Approximate values: calculated results with some random noise added.

According to approximate dielectric-dependent hybrid with spin–orbit coupling, the E_c(BiLuO3) - E_c(Ca0.5Pb0.5Hf0.75Ti0.25O3) for the Ca0.5Pb0.5Hf0.75Ti0.25O3/BiLuO3 heterojunction on LaAl0.25Lu0.75O3(001) (remark: this method failed a lab check: barrier for electrons) equals 0.41 eV.
The approximate HSE06 with spin–orbit coupling value of the E_c(Si0.5Ge0.5) - E_c(Si0.25Ge0.75) for the SiGe (Ge content 75%)/SiGe (Ge content 50%) heterojunction on Si0.625Ge0.375(001) is about -0.18 eV.
The entry for the InP/AlAsSb (Sb content 56.25%) heterojunction on InP(001) records the approximate HSE06 with spin–orbit coupling E_c(AlAs0.4375Sb0.5625) - E_c(InP) as about 0.60 eV.
Note on the AlAsSb (Sb content 12.5%)/AlGaAs (Al content 31.25%) heterojunction on GaAs(001): E_c(Al0.3125Ga0.6875As) - E_c(AlAs0.875Sb0.125) with approximate HSE06 with spin–orbit coupling is about 0.31 eV.
We consider the AlGaP (Al content 75%)/AlP heterojunction on GaP(001), for which the approximate HSE06 with spin–orbit coupling E_c(AlP) - E_c(Al0.75Ga0.25P) is -0.36 eV.
According to approximate HSE06 with spin–orbit coupling, the E_c(AlAs) - E_c(AlAs0.875Sb0.125) for AlAs0.875Sb0.125/AlAs on AlAs0.875Sb0.125(001) equals -0.30 eV.
Density functional theory with approximate HSE06 with spin–orbit coupling puts the E_c(Al0.125Ga0.875As0.5P0.5) - E_c(In0.25Al0.1875Ga0.5625As0.1875P0.8125) for In0.25Al0.1875Ga0.5625As0.1875P0.8125/Al0.125Ga0.875As0.5P0.5 on GaAs(110) at 0.0 eV.
The approximate HSE06 with spin–orbit coupling value of the E_c(Cd0.875Mg0.125Se) - E_c(CdSe) for the CdSe/CdMgSe (Cd content 87.5%) heterojunction on CdSe(110) is about -0.1 eV.
The entry for the β-Al1.25In0.25Ga0.5O3/β-Al1.5In0.25Ga0.25O3 heterojunction on β-Ga2O3(010) records the approximate dielectric-dependent hybrid with spin–orbit coupling E_c(β-Al1.5In0.25Ga0.25O3) - E_c(β-Al1.25In0.25Ga0.5O3) as about 0.6 eV.
